{"formula": "Ni solute in Ru at 450 K", "xc": "ML-r2SCAN meta-GGA", "grain boundary segregation free energy [eV]": -0.37}